Machine-learned estimates follow: all values approximate what the named method would give, and none is a calculation or measurement. Some random noise has been added.

ML-predicted HSE06 interstitial-to-cluster binding energy for the complex formed when the Mn_i defect joins a single Ga4V defect in silicon-I (remark: all defects neutral): 2.04 eV.
The ML-predicted HSE06 binding energy (positive if they attract) (between neutral defects) for the (O_Ge–Cr_Si) defect complex in zinc-blende Si0.5Ge0.5 (an ordered alloy) is about 2.3 eV.
Property: total neutral-cluster binding energy; system: a complex of one vacancy and one Se and three P on adjoining lattice sites in diamond-cubic germanium (#227); ML-predicted HSE06 value: 6.56 eV.
ML-predicted HSE06 binding energy (positive if they attract) (between neutral defects) for the complex formed by Cd at the Si position and a vanadium interstitial in zinc-blende SiGe (F-43m, ordered alloy structure): about 2.0 eV.
The ML-predicted HSE06 value of the incremental interstitial binding energy for a vacancy with one N on neighbouring lattice sites in α-Ge after capturing an extra Zn atom between lattice sites (remark: all defects neutral) is about 4.6 eV.
[ML-predicted HSE06] The association energy (energy cost of separating the pair) for neutral pair from neutral constituents for Cu on Ge's site next to interstitial Ti in diamond-cubic Ge (Fd-3m) is 2.4 eV.
According to ML-predicted HSE06, the E$_{b}$ (> 0 is attractive) for neutral defects for a complex of silicon-site manganese and an interstitial hydrogen atom in zincblende Si$_{0.5}$Ge$_{0.5}$ (F$\bar{4}$3m, #216, atomically ordered alloy) equals about 2.4 eV.
With the ML-predicted HSE06 functional, the binding energy (neutral pair from neutral constituents, > 0 is attractive) for Cd on Ge's site next to interstitial Mn in zinc-blende SiGe (F-43m, an ordered alloy) works out to about 2.11 eV.
Our ML-predicted HSE06 estimate of the binding energy of the complex (positive = bound) for neutral pair from neutral constituents for a defect pair of a zinc substitutional and a platinum substitutional in diamond cubic elemental silicon (Fd-3m) is 0.7 eV.
The ML-predicted HSE06 value of the Eb for neutral defects (energy released on pairing) for W on Ge's site next to interstitial Cr in zinc-blende SiGe (F-43m, an ordered alloy) is 2.2 eV.
The ML-predicted HSE06 value of the binding energy Eb (positive = bound) for neutral pair from neutral constituents for the (Ga(Ge)–Pd(i)) defect complex in Ge is 1.48 eV.
The predicted pairing energy (neutral defects, positive if bound) for the Ni-N pair (Ni<sub>Si</sub>–N<sub>Si</sub>) in zinc blende Si<sub>0.5</sub>Ge<sub>0.5</sub> (long-range-ordered alloy), using ML-predicted HSE06, is about 1.3 eV.
If ML-predicted HSE06 is used for the (Al_i + Zn_i) complex in diamond cubic Si, the resulting binding energy Eb (positive means attraction) for neutral defects is 1.3 eV.
The value we adopt for the ML-predicted HSE06 attachment energy (one extra neutral interstitial joining a neutral cluster, positive if bound) of the vacancy-dopant cluster Te2V in diamond cubic Si with an extra Zn atom between lattice sites attached is about 3.59 eV.
Using ML-predicted HSE06, we find that the binding energy of the complex (neutral pair from neutral constituents, isolated defects minus complex) for the (Ag_i–Ru_i) defect complex in diamond cubic Si is 0.6 eV.
This section concerns substitutional carbon neighboring substitutional manganese in α-germanium, whose binding energy (positive if they attract) (between neutral defects) in ML-predicted HSE06 is about 1.44 eV.
Note that the ML-predicted HSE06 binding energy (positive if they attract) (between neutral defects) for a pair made of Hf replacing Si and Na in an interstitial position in zincblende SiGe (No. 216, ordered alloy) is 1.09 eV.
